Predictions of a model fitted to DFT for real and hypothetical materials:

## Cu5Pt3 (space group Cmmm)
ML-DFT (r2SCAN) results
estimated bandgap energy: 0.00 eV

## iridium (Ir) (space group Fm-3m), single manganese impurity atom
ML-DFT (r2SCAN) results
solution energy relative to the elemental solute: -0.92 eV